1. GdNbGe [P4/nmm]: ML-DFT (r2SCAN) room-temperature resistivity 35.7 μΩ-cm
2. GaB$_7$Se$_4$S$_7$O [I$\bar{4}$2d, #122]: ML-r2SCAN+rVV10 conduction-band effective mass 0.54 m0
3. melt-quenched amorphous Si$_{0.88}$Al$_{0.07}$Ti$_{0.05}$O$_x$: ML-DFT (r2SCAN) (remark: a learned potential made the glass) formation energy per atom (ΔE$_f$) -2.94 eV atom⁻¹
4. MgSTe (Te fraction 0.75)/ZnMgTe (Zn fraction 0.3125) heterostructure, pseudomorphic on Zn$_{0.3125}$Mg$_{0.6875}$Te(001): ML-HSE06+SOC (remark: this method failed a lab check) VBO (MgS$_{0.25}$Te$_{0.75}$ relative to Zn$_{0.3125}$Mg$_{0.6875}$Te) -0.27 eV
5. melt-quenched amorphous silicon lanthanum yttrium oxynitride (Si$_{0.56}$La$_{0.32}$Y$_{0.12}$O$_{1.317}$N$_{0.309}$): ML-r2SCAN with HSE06's shift (remark: a learned potential made the glass; this method failed a lab check) predicted Tauc bandgap E$_g$ 4.90 eV
6. CdSiP$_2$(116) slab [P$\bar{4}$m2, #115]: ML-DFT (r2SCAN) E$_{ads}$(O) from r2SCAN -0.58 eV
7. La$_3$Zn$_{12}$Sn$_2$Rh$_3$ [P$\bar{4}$2$_1$m, #113]: ML-DFT (r2SCAN) modulus of rigidity (G) 37.2 GPa
8. amorphous SiO$_2$–HfO$_2$ dielectric stack incorporating a layer of P–Ca–O with cation fractions of 75% P and 25% Ca: ML-DFT (r2SCAN) (remark: a learned potential made the glass; this method failed a lab check; the HfO2 is largely crystalline) ΔV$_{th}$ -0.546 V
9. InAsSb (Sb fraction 0.0625)/InPSb (Sb fraction 0.4375) heterostructure, pseudomorphic on ZnTe(001): ML-HSE06+SOC (remark: this method failed a lab check) VBO (InAs$_{0.9375}$Sb$_{0.0625}$ relative to InP$_{0.5625}$Sb$_{0.4375}$) -0.18 eV
10. PdSe$_2$O$_5$ [C2/c, #15], Cl$_{O}$ center: ML-hybrid DFT (HSE06) (remark: further charges may be stable) (0/+) thermodynamic transition level above the valence band edge 1.91 eV
11. Zn2GaPN4 [I-4], Ga on Zn's site: ML-DD-RSH-CAM (remark: further charges may be stable) (0/+) thermodynamic transition level above the valence band edge 4.47 eV
12. NiCrSi3 [R-3], (10-17) surface: ML-DFT (r2SCAN) surface energy σ 1.52 J m-2
13. BaBiZn [P$\bar{6}$2m, #189]: ML-DFT (r2SCAN) modulus of rigidity (G) 19.0 GPa
14. FrInS$_2$ [Fd$\bar{3}$m, #227]: ML-DD-RSH-CAM with spin-orbit coupling predicted band gap 3.07 eV
15. HfSiS contact to ML WSSe (Se side down): ML-r2SCAN+rVV10 with HSE06 band edges (remark: this method failed a lab check) n-SBH 1.48 eV
16. zinc-blende SnSi: an ML model of a calculation of effective masses (r2SCAN on HSE06's structure, without spin-orbit coupling) average hole effective mass 0.238 m0